Rough figures, taken from calculations and perturbed at random.

At the approximate r²SCAN level, the grain-boundary segregation free energy ΔG_seg for Mn dissolved in Ag at 450 K is 0.03 eV.
What does approximate r²SCAN give for the grain-boundary segregation free energy ΔG_seg of Ni in Al at 500 K? about -0.80 eV.
For Ag in Ti at 750 K, the approximate r²SCAN grain-boundary segregation free energy ΔG_seg is -0.36 eV.
Approximate r²SCAN puts the grain-boundary segregation free energy ΔG_seg for Hg in Al at 500 K at about -0.24 eV.
The approximate r²SCAN value of the grain-boundary segregation free energy ΔG_seg for N in Ag at 400 K is about -0.1 eV.
Using approximate r²SCAN, we find that the grain-boundary segregation free energy ΔG_seg for Ge dissolved in Al at 850 K is about -0.36 eV.
The approximate r²SCAN result for the grain-boundary segregation free energy ΔG_seg of Ba dissolved in Mo at 650 K is about -2.29 eV.
Estimated grain-boundary segregation free energy ΔG_seg for Pb dissolved in Cu at 700 K (approximate r²SCAN): -1.1 eV.
Our approximate r²SCAN estimate of the grain-boundary segregation free energy ΔG_seg for Ba in Al at 450 K is about -2.5 eV.
Approximate r²SCAN predicts the grain-boundary segregation free energy ΔG_seg for Tl dissolved in Au at 450 K to be about -0.4 eV.
The value we adopt for the approximate r²SCAN grain-boundary segregation free energy ΔG_seg of Ni dissolved in Al at 500 K is about -0.6 eV.
Approximate r²SCAN | Pt dissolved in Al at 500 K | grain-boundary segregation free energy ΔG_seg | -0.70 eV
Estimated grain-boundary segregation free energy ΔG_seg for Ge dissolved in Au at 650 K (approximate r²SCAN): about -0.42 eV.
Our approximate r²SCAN estimate of the grain-boundary segregation free energy ΔG_seg for Sc in Ti at 450 K is -0.19 eV.
Based on approximate r²SCAN, the grain-boundary segregation free energy ΔG_seg for Sr dissolved in Ir at 750 K is estimated at -2.56 eV.
